ML estimates for possibly hypothetical materials (not simulated directly).

ML-r²SCAN+rVV10 predicts that HgNd3Se2 [Immm] has a bulk modulus B_0 of 70 GPa. ML-r²SCAN+U predicts that CrO6ScTe [P-31c] has a formation energy of -2.3 eV atom⁻¹. ML-r²SCAN and r²SCAN+rVV10 gives Zn3TeS2 [Pna21] an electronic dielectric constant of 6.3. ML-r²SCAN+rVV10 with HSE06 band edges predicts that the Pd(100)/ML MoS2 junction (remark: this method failed a lab check) has an n-type barrier height of 0.9 eV. ML-HSE06 + SOC predicts that the ZnS0.4375Te0.5625/In0.875Al0.125P heterojunction, coherently strained to (110)-oriented InP (remark: this method failed a lab check) has an E_v(ZnS0.4375Te0.5625) - E_v(In0.875Al0.125P) of 0.1 eV. ML-HSE06 + SOC gives the AlAs0.5P0.5/AlAs0.375P0.625 heterojunction, coherently strained to (001)-oriented GaAs (remark: this method failed a lab check) an E_v(AlAs0.5P0.5) - E_v(AlAs0.375P0.625) of 0.0 eV. ML-r²SCAN predicts that Sr2In2SiO7 [P21] has an estimated band gap of 2.9 eV. ML-r²SCAN gives V3W (106) [P4/mmm] a surface energy γ of 3.0 J m-2. ML-r²SCAN+rVV10 gives Bi8MgRh4Sc (061) [Cmcm] a surface energy γ of 0.8 J m-2. ML-r²SCAN gives amorphous SiO2/HfO2 with an oxide layer of 50% Dy and 50% Zr, at 10.9×10¹⁴ cations/cm² (remark: a learned potential made the glass; this method failed a lab check; the HfO2 is largely crystalline) a change in threshold voltage of -0.23 V. ML-r²SCAN with HSE06 band edges gives MoRh3 deposited on H-terminated diamond(111) (remark: this method failed a lab check) an n-type barrier height of 4.5 eV. ML-r²SCAN predicts that Mg3Au4Ga4 [Immm] has an ω_p of 6.0 eV. ML-r²SCAN+rVV10 predicts that Cs3Nb2Mo6Se3S20 [P1] has an effective mass of holes of 8 m0. ML-r²SCAN predicts that a W3Hf gate on a-HfO2 (remark: a learned potential made the glass) has an unrelaxed work of separation of 3.4 J m-2. ML-r²SCAN+rVV10 predicts that CoCu3La4 (102) [Pm] has a surface energy γ of 1.0 J m-2. ML-HSE06 + SOC predicts that the In0.125Ga0.875As0.8125P0.1875/AlAs0.8125P0.1875 heterojunction, coherently strained to (001)-oriented GaAs (remark: this method failed a lab check) has an E_v(In0.125Ga0.875As0.8125P0.1875) - E_v(AlAs0.8125P0.1875) of 0.6 eV.